Estimates for ideal, clean interfaces

Formula  Theory  Work of separation [J/m²]
hexagonal CdSe(10-10)/tetragonal Dy2O2Te(101) interface  ML-estimated r2SCAN+rVV10  0.6